Estimated by a model fitted to DFT

TiRu (100)/scandium arsenide (100) junction | surrogate r²SCAN+rVV10 | work of separation W_sep 2.83 J/m2
molybdenum monocarbide (10-10)/vanadium diboride (10-11) junction | surrogate r²SCAN+rVV10 | work of separation W_sep 4.07 J/m2